{"compound": "Au4Mg2O15SiSn2Sr", "space_group": "P1", "system": "(101) surface plane", "method": "ML-r2SCAN meta-GGA", "surface energy per unit area [J/m2]": 0.95}